In place of calculations or measurements, all entries below give a machine-learned model's estimate of what the named method would yield. Some random noise has been added.

The value we adopt for the surrogate r2SCAN best-site segregation energy (interface minus semiconductor interior) of S on the Si sublattice where HfGe2 (C49) meets Si(001) (remark: an idealized interface) is -2.7 eV.
The surrogate r2SCAN prediction for the dopant segregation energy of one H atom in an interstitial position located at the SiGe(001)/Na (bcc) boundary (remark: an idealized interface) is -1.4 eV.
For a system consisting of the Ga-on-Si substitution sitting between the Pt film and the Si(111) surface (remark: an idealized interface), the surrogate r2SCAN segregation energy (minimum dopant energy over interface sites minus its energy within the semiconductor) is -1.0 eV.
Entry for one Si atom in place of a host Ge atom placed at the YPd3-on-Ge(001) interface (remark: an idealized interface): surrogate r2SCAN best-site segregation energy = about -0.1 eV.
Modelling an interstitial Cu atom where ZrMo2 meets Si(110) (remark: an idealized interface) with surrogate r2SCAN, one finds that the dopant segregation energy (positive if the dopant prefers the semiconductor interior to every interface site) is -2.15 eV.
Modelling Te on a host lattice site at an interface site in the Ta2AlC/Si(001) stack (remark: an idealized interface) with surrogate r2SCAN, one finds that the interface segregation energy (lowest-energy interface site minus semiconductor bulk site) is -1.98 eV.
The value we adopt for the surrogate r2SCAN dopant segregation energy (best interface site relative to the semiconductor interior, negative if the interface is preferred) of the C_i defect at the Tl/Ge(111) interface (remark: an idealized interface) is -1.1 eV.
Based on surrogate r2SCAN, the segregation energy (energy change on moving the dopant from inside the semiconductor to its most stable interface site) for the Au interstitial at the junction of ScRh (relaxed from COD 2310892) and Si(001) (remark: an idealized interface) is estimated at -2.8 eV.
